Rough figures, taken from calculations and perturbed at random.

Question: For a BaNb7O9(001)/NbBO4(110) junction (remark: this method failed a lab check: work of separation), what is the interfacial work of separation in approximate r²SCAN+rVV10? Answer: 1.1 J/m2.
Approximate r²SCAN+rVV10 with HSE06 band edges barrier height for electrons going from YInO3 to BaS for BaS(100) on an YInO3(10-10) substrate: about 0.85 eV.
Property: lowest energy found at a separation of 3.89 Å relative to the nearest-neighbor pair (charge state 0); system: Ge on Si's site next to Hf on Si's site in beta-Si3N4 (P63/m); approximate DFT (r2SCAN) value: about -0.30 eV.
Result for Zn on Al's site next to Zn on Al's site in wurtzite AlN (P63mc), approximate hybrid DFT (HSE06) level, binding energy E_b (positive means attraction) for neutral defects: about -0.36 eV.
The approximate DFT (r2SCAN) data give the relative energy when substituting for Ge in the first Ge atomic layer (main interface site = 0) for substitutional Be on the Ge site at the GaAs/Ge(110) interface (1.46×10¹⁴/cm²) as -0.03 eV.
Approximate hybrid DFT (HSE06) | the C–P complex (C_{N}–P_{Si}) in beta-trisilicon tetranitride | binding energy E_b (positive means attraction) for neutral defects | about 3.9 eV
We report the approximate PBE0 binding energy E_b (positive means attraction) for Ge_{Ga}^+ + S_{O}^0 ⇌ (Ge_{Ga}–S_{O})^+ for the Ge–S complex (Ge_{Ga}–S_{O}) in β-gallium sesquioxide (C2/m) as -0.4 eV.
The short answer is that the approximate hybrid DFT (HSE06) (2+/+) thermodynamic transition level below the conduction band edge for interstitial Ga in gallium mononitride is 1.4 eV.
Method: approximate hybrid DFT (HSE06); property: binding energy E_b (positive means attraction) for neutral defects; structure: Mg on Al's site next to a vacancy of O in rhombohedral LaAlO3 (R-3c); value: about 4.05 eV.
For the binding energy E_b (positive means attraction) for O_{i}^2- + O_{i}^2- ⇌ (O_{i}–O_{i})^4- of interstitial O next to interstitial O in cubic Y2O3 (Ia-3) (remark: O_i–O_i(-4) is lower with its parts further apart), approximate hybrid DFT (HSE06) yields -1.4 eV.
Question: For the Zr–vacancy complex (Zr_{In}–V_{O}) in bixbyite diindium trioxide, what is the lowest energy found at a separation of 4.78 Å relative to the nearest-neighbor pair (charge state +3) in approximate DFT (r2SCAN)? Answer: -0.59 eV.
Within approximate r²SCAN+rVV10 with HSE06 band edges, the barrier height for electrons going from TeO2 to PtTeS for the PtTeS/TeO2 vdW heterojunction comes to -2.28 eV.
The short answer is that the approximate DFT (r2SCAN) unrelaxed work of separation for the ZrO2–crystalline Mo3WC4 interface (remark: a learned potential made the glass) is about 1.6 J/m2.
Note that the approximate r²SCAN+rVV10 with HSE06 band edges barrier height for holes going from HfSe2 to Mo0.25W0.75Se2 for the Mo0.25W0.75Se2/HfSe2 vdW heterojunction (remark: this method failed a lab check: barrier for holes) is about 0.26 eV.
According to approximate hybrid DFT (HSE06), the binding energy E_b (positive means attraction) for neutral defects for the La–La complex (La_{Sr}–La_{Sr}) in tetragonal strontium titanium trioxide (remark: sensitive to the host's soft mode; the perfect host can distort, which the reference lacks) equals about -0.31 eV.
For the barrier height for electrons going from HfS2 to GaN for F-43m GaN(110) on P-3m1 HfS2(0001), the approximate r²SCAN+rVV10 with HSE06 band edges value is about 1.60 eV.
Within approximate DFT (r2SCAN), the 3D migration energy E_m (upper bound) for Ca migration by the interstitial mechanism in ZrSiO4 (I41/amd, zircon-type, charge +2) comes to about 1.41 eV.
This section concerns Al on Zr's site next to Al on Zr's site in HfZrO4 (Pc, an ordered alloy), whose binding energy E_b (positive means attraction) for Al_{Zr}^- + Al_{Zr}^- ⇌ (Al_{Zr}–Al_{Zr})^2- in approximate DFT (r2SCAN) is 0.31 eV.
